Values estimated by a neural network for possibly hypothetical materials (not simulated directly):

ML-DFT (r2SCAN) run on Ti (P4132), dilute Ga solute finished: heat of solution from its element = -1.3 eV